| Compound | Symmetry | Functional | Largest longitudinal d [pC/N] |
|---|---|---|---|
| Sr4OBr6 | P63mc | ML-r2SCAN+rVV10 and HSE06 | 4.0 |
| trigonal NaYMo3S8 | P3m1, #156 | ML-r2SCAN+U and HSE06 | 3.7 |